{"formula": "monoclinic Fe8HfRhSb5Zr13", "sg": "Cm", "xc": "ML-DFT-r2SCAN", "degree of spin polarisation at the Fermi energy [%]": -3}
{"formula": "monoclinic AgCo20Cu7F48", "sg": "C2/m", "xc": "ML-DFT-r2SCAN", "degree of spin polarisation at the Fermi energy [%]": -80}